Output of a DFT surrogate for possibly hypothetical materials

| Compound | Symmetry | Method | Rigidity modulus [GPa] |
|---|---|---|---|
| Be7HfSb32Sn16Zn8 | P-4 | ML-r2SCAN+rVV10 | 27.6 |
| Ti3Co4Pd2In3 | I4/mmm | ML-DFT (r2SCAN) | 71 |